Estimates, from a fitted model

# ML-estimated linear thermal expansion coefficient [10⁻⁶/K]; ML-estimated volume per atom [Å³]; ML-estimated thermal conductivity [W/(m K)]; ML-estimated Debye temperature θ_D [K]
KNbTe2, 15.8, 28, 2.60, 230
CaCu3Ti3.9Fe0.1O12, 9.5, 10.0, 3.24, 634
DyNaGa2, 19.9, 22, 17.0, 276
S6Sr2TaY, 12.3, 23, 1.08, 285
TiCu2Sn [Fm-3m], 14.6, 15.1, 20.0, 276
NaHCl2, 36.5, 21, 2.07, 244
CaLi2Se2, 20.7, 21, 4.75, 341